Task: estimate the ML-r²SCAN result for magnesium selenide (MgSe) (space group F-43m).
Answer: vib. free energy (298 K) -16 meV per atom

Q: What does ML-r2SCAN+U shifted to the HSE06 gap give for NdCrTiO6 (space group P-31c)?
A: The absorption coefficient at 589 nm from direct transitions is 5 per μm.

Q: What does ML-r²SCAN give for Mo2SiO6 (space group P2_1)?
A: The FM stabilisation energy against the most favourable competing order is -20 meV per magnetic atom.

Task: estimate the ML-r²SCAN result for IrGa7Mg4Ho2Ca5 (space group P4_1).
Answer: product of resistivity and mean free path 27 ×10⁻¹⁶ Ω m²

Q: What does ML-HSE06 + SOC give for the Ge0.5Si0.5/Ge0.75Si0.25 interface (substrate: Ge(110))?
A: The estimated energy gap of Si0.25Ge0.75 is 0.9 eV.

Q: What does ML-r²SCAN give for Ba3Ga2O7 (space group I4/mmm)?
A: The ε_2 at 633 nm is 1.

Q: What does ML-r²SCAN give for Pt3Ca2O8 (space group R-3m)?
A: The m_e*[001] is 1.9 mₑ.

Q: What does ML-r²SCAN give for a neutral cobalt-site vacancy in CoMoSi (space group P4/nmm) (Co-rich limit)?
A: The ΔE_f without atomic relaxation is 1.8 eV.

Q: What does ML-r²SCAN give for Zn2Mo (space group P-62m)?
A: The interband ε_2 at 1.25 eV is 31.

Task: estimate the ML-r2SCAN+rVV10 shifted to the HSE06 gap result for PaMgRb2Se4 (space group P2/m).
Answer: absorption coefficient at 589 nm from direct transitions 0 per μm

Q: What does ML-r2SCAN shifted to the HSE06 gap give for LiAl5Te8 (space group P-42m)?
A: The η_max of an ideal 0.5 μm thick solar cell (direct transitions only) is 11 %.

Task: estimate the ML-r2SCAN shifted to the HSE06 gap result for ScAgCaSe3 (space group Cmcm).
Answer: direct optical absorption onset E_onset at 10 μm⁻¹ 2.7 eV

Task: estimate the ML-r²SCAN result for PtY3Ge3 (space group C2/m).
Answer: localized surface plasmon resonance quality factor −ε_1/ε_2 at 633 nm 0.0

Task: estimate the ML-r2SCAN+rVV10 result for the Na(110)/BP(111)B interface.
Answer: minimum interfacial distance 2.7 angstrom

Q: What does ML-r²SCAN give for PaY3O7 (space group Cmcm)?
A: The single-crystal elastic constant C11 is 261 GPa.

Task: estimate the ML-r²SCAN result for Sn2La5As (space group I4/mcm).
Answer: r.m.s. Fermi speed 2.3 ×10⁵ m/s